Approximate values from a learned model for possibly hypothetical materials (not first-principles results)

We ran ML-DFT-r2SCAN on NdMnSi [#129] and found that its volume per atom is 20.9 A^3/atom.
We ran ML-DFT-r2SCAN on In7Zn [#225] and found that its volume per atom is 24.7 A^3/atom.
We ran ML-DFT-r2SCAN on Sr3Pt4Cd8 [#225] and found that its volume per atom is 22.8 A^3/atom.
When ordered Zr0.5Ti0.5Mn2 [#12] is calculated with ML-DFT-r2SCAN, the volume per atom is 15.6 A^3/atom.
When Pt7Pd2 [P-31m] is calculated with ML-DFT-r2SCAN, the volume per atom is 15.2 A^3/atom.
We ran ML-DFT-r2SCAN on La4Cr [Fdd2] and found that its volume per atom is 34.5 A^3/atom.
We ran ML-DFT-r2SCAN on Y4CuTi [#123] and found that its volume per atom is 26.8 A^3/atom.
We ran ML-DFT-r2SCAN on Sr10Pd6Pt4Rh5 [#71] and found that its volume per atom is 23.0 A^3/atom.